Surrogate-model predictions

zircon-type HfSiO₄, diffusion of interstitial tellurium, +2 charge state by surrogate hybrid DFT (HSE06) → migration barrier 0.82 eV
rutile SnO₂, diffusion of interstitial bismuth, +3 charge state by ML-estimated DFT (r2SCAN) → migration barrier 1.49 eV
WC-type TaN, vacancy-mediated strontium diffusion on the nitrogen sublattice by ML-estimated DFT (r2SCAN) → migration barrier 4.24 eV
HfO2 (P21/c), S migration by the interstitial mechanism, monoclinic, charge 0 by ML-hybrid DFT (HSE06) → migration barrier 1.79 eV
zincblende ZnS, diffusion of interstitial aluminum, +3 charge state by ML-DFT (r2SCAN) → migration barrier 1.49 eV
4H-SiC, diffusion of interstitial nitrogen, +3 charge state by ML-hybrid DFT (HSE06) → migration barrier 1.58 eV
bulk 2H-WSe₂, diffusion of interstitial phosphorus, neutral by estimated DFT (r2SCAN) → migration barrier 1 eV
ZnO (P63mc), H migration by the interstitial mechanism, wurtzite, charge -1 by surrogate DFT (r2SCAN) → migration barrier 1.13 eV
AlAs, diffusion of interstitial silicon, +1 charge state by ML-predicted DFT (r2SCAN) → migration barrier 0.96 eV
GeO2 (P42/mnm), H migration by the interstitial mechanism, rutile, charge -1 by ML-estimated hybrid DFT (HSE06) → migration barrier 0.79 eV
corundum Al₂O₃, diffusion of interstitial molybdenum, +4 charge state by estimated DFT (r2SCAN) → migration barrier 3.91 eV
rocksalt TiC, vacancy-mediated indium diffusion on the titanium sublattice by estimated DFT (r2SCAN) → migration barrier 5.15 eV
BN (P63/mmc), Pt migration by the interstitial mechanism, hexagonal, charge +2 by surrogate DFT (r2SCAN) → migration barrier 0.57 eV
Ir (Fm-3m), As migration by the vacancy mechanism, fcc, on Ir's site, paired with a vacancy of Ir by ML-DFT (r2SCAN) → migration barrier 1.99 eV
YF3 (Pnma), As migration by the interstitial mechanism, orthorhombic, charge -1 by estimated DFT (r2SCAN) → migration barrier 0.58 eV
GaSb (F-43m), Ge migration by the vacancy mechanism, zinc-blende, on Ga's site, paired with a vacancy of Ga, charge +2 by ML-hybrid DFT (HSE06) → migration barrier 1.97 eV
Y2O3 (Ia-3), As migration by the vacancy mechanism, bixbyite, on O's site, paired with a vacancy of O, charge -1 by estimated DFT (r2SCAN) → migration barrier 2.9 eV
ZnSe, diffusion of interstitial zirconium, +4 charge state by ML-predicted DFT (r2SCAN) → migration barrier 1.81 eV
zincblende BAs, diffusion of interstitial lanthanum, +3 charge state by ML-DFT (r2SCAN) → migration barrier 2.3 eV
CdTe, diffusion of interstitial indium, +3 charge state by ML-DFT (r2SCAN) → migration barrier 1.05 eV
TiN (Fm-3m), Mo migration by the vacancy mechanism, rock-salt, on N's site, paired with a vacancy of N by ML-predicted DFT (r2SCAN) → migration barrier 3.74 eV
garnet Al₅Y₃O₁₂, diffusion of interstitial tin, +4 charge state by ML-predicted DFT (r2SCAN) → migration barrier 1.68 eV
Ge (Fd-3m), Sb migration by the vacancy mechanism, diamond-cubic, on Ge's site, paired with a vacancy of Ge, charge +2 by estimated DFT (r2SCAN) → migration barrier 1.23 eV
Ga2O3 (C2/m), Pd migration by the interstitial mechanism, β-phase, charge +2 by ML-DFT (r2SCAN) → migration barrier 0.89 eV
orthorhombic Si₂N₂O, diffusion of interstitial molybdenum, +3 charge state by ML-predicted DFT (r2SCAN) → migration barrier 0.89 eV
cuprite Cu₂O, diffusion of interstitial beryllium, +2 charge state by ML-predicted DFT (r2SCAN) → migration barrier 0.67 eV
AlN (P63mc), As migration by the vacancy mechanism, wurtzite, on Al's site, paired with a vacancy of Al, charge -1 by estimated DFT (r2SCAN) → migration barrier 2.91 eV
GaP (F-43m), Y migration by the interstitial mechanism, zinc-blende, charge +1 by surrogate DFT (r2SCAN) → migration barrier 1.4 eV
ZrO2 (P21/c), Se migration by the vacancy mechanism, monoclinic, on O's site, paired with a vacancy of O, charge 0 by surrogate DFT (r2SCAN) → migration barrier 2.81 eV
bixbyite In₂O₃, diffusion of interstitial hydrogen, +1 charge state by surrogate DFT (r2SCAN) → migration barrier 0.87 eV
anatase TiO₂, diffusion of interstitial nickel, +3 charge state by surrogate hybrid DFT (HSE06) → migration barrier 0.89 eV
rhombohedral YOF, diffusion of interstitial calcium, +2 charge state by surrogate hybrid DFT (HSE06) → migration barrier 1.84 eV